Machine-learning estimates, not calculations

{"formula": "Ti(0001) on V-ended SrVO3(001) (cubic perovskite structure)", "xc": "ML-estimated r²SCAN+rVV10", "remark": "this method has passed no lab check, and failed one on pairs that react", "work of separation [J/m²]": 4}